Estimated by a model fitted to DFT

## α-Al2O3, interstitial Na beside Sr on the Al site
ML-predicted HSE06 results
binding energy (attraction positive) for Sr_Al(-1) + Na_i(-1) → Sr_Al–Na_i(-2): 0.29 eV